Machine-learning estimates, not calculations

* ScNiSb(100) (F-43m) covered by Cr3Si(100) (Pm-3n): surrogate r²SCAN+rVV10 (remark: this method failed a lab check: work of separation) separation work 3.26 J m-2
* Fm-3m ScSb(100) on Fm-3m PbTe(100): surrogate r²SCAN+rVV10 (remark: this method failed a lab check: work of separation) separation work 0.46 J m-2
* InSe(0001) (P-6m2) covered by ScTe(10-10) (P6_3/mmc): surrogate r²SCAN+rVV10 (remark: this method failed a lab check: work of separation) separation work 0.17 J m-2
* RuIn3(001) (P4_2/mnm) covered by AgScO2(01-12) (R-3m): surrogate r²SCAN+rVV10 separation work 0.84 J m-2
* GeO2(10-10) (P3_121) covered by TiIr3(111) (Pm-3m): surrogate r²SCAN+rVV10 (remark: this method failed a lab check: work of separation) separation work 3.36 J m-2
* HfMo2(110) (Fd-3m) covered by Pd(110) (Fm-3m): surrogate r²SCAN+rVV10 separation work 5.57 J m-2
* CsN3(100) (I4/mcm) covered by ZrN(100) (Fm-3m): surrogate r²SCAN+rVV10 (remark: this method failed a lab check: work of separation) separation work 1.1 J m-2
* AgMg(110) on Si2N2O(110) (sinoite structure): surrogate r²SCAN+rVV10 (remark: this method failed its lab check) ideal work of separation (W_sep) 1.9 J m-2
* La2Si2O7(011) (P2_1/c) covered by Hf5Si3(10-10) (P6_3/mcm): surrogate r²SCAN+rVV10 (remark: this method failed a lab check: work of separation) separation work 1.67 J m-2
* HfSe2(0001) (P-3m1) covered by In6WO12(0001) (R-3): surrogate r²SCAN+rVV10 separation work 0.35 J m-2
* ScGe(001) (Cmcm) covered by TiAlN2(001) (P4/mmm) [rock salt (100)]: surrogate r²SCAN+rVV10 separation work 1.62 J m-2
* CsHgF3(100) (Pm-3m) covered by MoSi2(110) (I4/mmm): surrogate r²SCAN+rVV10 (remark: this method failed a lab check: work of separation) separation work 2.14 J m-2
* ZnSb2O6(100) (P4_2/mnm) covered by YN(100) (Fm-3m): surrogate r²SCAN+rVV10 separation work 1.68 J m-2
* Pm-3m LaZn(110) on Cmcm VB(010): surrogate r²SCAN+rVV10 separation work 3.26 J m-2
* Sc3InN(111) (Pm-3m) covered by Tc(0001) (P6_3/mmc): surrogate r²SCAN+rVV10 separation work 3.97 J m-2
* GaN(110) (F-43m) covered by AgBr(110) (Fm-3m): surrogate r²SCAN+rVV10 separation work 0.97 J m-2